Surrogate-model predictions

Task: estimate the surrogate HSE06 result for the Cu_In-Ti_In complex in bixbyite In2O3.
Answer: binding energy of the complex formed via Cu_In(0) + Ti_In(+1) → Cu_In–Ti_In(+1) 0.2 eV

Q: What does ML-HSE06 give for the Si_Zr-Sr_Zr pair in Hf0.5Zr0.5O2 in hafnia's polar orthorhombic form, with Hf and Zr in alternate (001) planes?
A: The Fermi-level-dependent binding energy at mid-gap is 0.75 eV.

Q: What does estimated HSE06 give for the first-neighbour pair formed by a single Hf vacancy and the Lu-on-Hf substitution in HfO2 (space group Pca21)?
A: The binding energy (positive if they attract) (Lu_Hf(-1) + v_Hf(0) → Lu_Hf–v_Hf(-1)) is 0.32 eV.

Q: What does ML-predicted HSE06 give for iron replacing a lanthanum atom next to magnesium replacing a lanthanum atom in hexagonal La2O3?
A: The neutral complex dissociation energy is 0.49 eV.

Q: What does estimated HSE06 give for a complex of a missing Si atom and an extra, interstitial Cu atom in Si-I?
A: The binding energy for v_Si(-2) + Cu_i(+1) → v_Si–Cu_i(-1) is 2.03 eV.

Q: What does surrogate HSE06 give for an interstitial H atom directly beside Mg at a site normally held by Zr in ZrSiO4 (space group I41/amd)?
A: The binding energy with pair and constituents neutral is 5.79 eV.

Q: What does ML-HSE06 give for the nearest-neighbour pair of Re substituting for Ga and Fe at an interstitial site in β-Ga2O3 (space group C2/m)?
A: The charge-neutral pair binding energy is 0.35 eV.

Q: What does ML-predicted HSE06 give for the nearest-neighbour pair of one Cu atom in place of a host B atom and Sr on the B sublattice in zinc-blende BAs?
A: The complex binding energy for total charge -1 is 0.67 eV.

Task: estimate the surrogate HSE06 result for a complex of a Fe atom at an interstitial site and an extra, interstitial K atom in 4H-SiC.
Answer: binding energy with pair and constituents neutral 0.31 eV

Q: What does ML-predicted HSE06 give for the As_N-Mg_Al pair in wurtzite AlN?
A: The binding energy (attraction positive) for As_N(+3) + Mg_Al(0) + h⁺ → As_N–Mg_Al(+4) is 2.75 eV.

Q: What does surrogate HSE06 give for Zr substituting for Al directly beside Re substituting for Al in α-Al2O3?
A: The binding energy when E_F lies at mid-gap is -0.01 eV.

Q: What does ML-predicted HSE06 give for a nearest-neighbor pair of Sr in place of one Zr atom and substitutional B on the Zr sublattice in monoclinic ZrO2 (space group P21/c)?
A: The pair binding energy at total charge -1 is 1.94 eV.